Task: estimate the ML-DFT-HSE06 result for the neutral Se vacancy in AlLiCa₃As₂Se₂ (Cc) (selenium-rich environment).
Answer: defect formation enthalpy ΔHf 4.86 eV

Q: What does ML-r2SCAN+rVV10 give for MgCsCl₃ (211) (Pm-3m)?
A: The surface formation energy is 0.35 J/m^2.

Task: estimate the ML-DFT-r2SCAN result for GaCo₂La₅ (I4/mcm).
Answer: Drude plasma frequency 2.14 eV

Task: estimate the ML-DFT-r2SCAN result for BaYSc2CuS6 (C2/c).
Answer: G 35.0 GPa

Task: estimate the ML-DFT-r2SCAN result for YIn in contact with Si(110), with segregated Y.
Answer: interfacial energy -0.32 J/m^2

Q: What does ML-DFT-r2SCAN give for Nd2GeO5 (P21/c)?
A: The optical permittivity ε_opt is 3.78.

Task: estimate the ML-r2SCAN+rVV10 result for the LaN(100) (Fm-3m)/PbBrF(001) (P4/nmm) interface (remark: this method failed a lab check).
Answer: work of separation 0.43 J/m^2

Q: What does ML-DFT-r2SCAN give for Li2Si8Ni12B2Mo7 (P-6m2)?
A: The compression modulus is 217 GPa.

Task: estimate the ML-r2SCAN+rVV10 result for the NaNbCl₆ homobilayer (remark: this method failed a lab check).
Answer: work of separation 0.219 J/m^2

Q: What does ML-RPBE give for Pd₂Ba (211) (Fd-3m)?
A: The hydrogen adsorption energy calculated with the RPBE functional is -0.60 eV.

Task: estimate the ML-r2SCAN+D3 result for amorphous Ge39Sb12Si11Se38 (remark: a learned potential made the glass).
Answer: energy of formation -0.07 eV/atom

Q: What does ML-DFT-r2SCAN give for SnIr₄Sr₂As₃ (P-4m2)?
A: The predicted E_gap is 0.00 eV.

Task: estimate the ML-DFT-r2SCAN result for Sn₄As₃ in contact with InAs(110).
Answer: interfacial energy 0.53 J/m^2

Task: estimate the ML-r2SCAN+rVV10 result for Pt₂Ga₆Be₂Se₉S (10-1) (P2₁).
Answer: surface formation energy 0.64 J/m^2

Task: estimate the ML-r2SCAN with HSE06 band edges result for B on C's site in C14H20FNOS (P21) (in the growth that favours it most) (remark: further charges may be stable).
Answer: formation energy ΔEf with the Fermi level at the center of the bandgap 2.89 eV

Q: What does ML-DFT-r2SCAN give for Ca₃Bi/ZrO₂ (remark: a learned potential made the glass; this method failed a lab check)?
A: The metal gate effective work function is 3.50 eV.